These calculated values have been blurred a little, so none is exact

approximate HSE06 run on HfZrO4 (Pc), Y_Zr substitution beside La replacing a Zr atom, an ordered alloy finished: binding energy (positive if they attract) (La_Zr(0) + Y_Zr(0) → La_Zr–Y_Zr(0)) = 0.35 eV
approximate HSE06 run on wurtzite AlN (P63mc), Zr on Al's site next to interstitial N finished: association energy for Zr_Al(+1) + N_i(0) → Zr_Al–N_i(+1) = 0.97 eV
approximate HSE06 run on wurtzite GaN, complex of the Li-on-Ga substitution and a single C atom replacing N at nearest-neighbour separation (remark: C_N–Li_Ga(+5) can rearrange into a lower defect; C_N–Li_Ga(+5) may not be converged; C_N–Li_Ga can rearrange into a lower defect; the host may rearrange around C_N(+3)) finished: binding energy (positive if they attract) (C_N(+3) + Li_Ga(+1) + h⁺ → C_N–Li_Ga(+5)) = 6.15 eV
approximate HSE06 run on baddeleyite-type HfO2, C at a site normally held by O directly beside a single F interstitial (remark: C_O–F_i can rearrange into a lower defect; F_i can rearrange into a lower defect) finished: binding energy associated with C_O(+1) + F_i(-1) → C_O–F_i(0) = 1.94 eV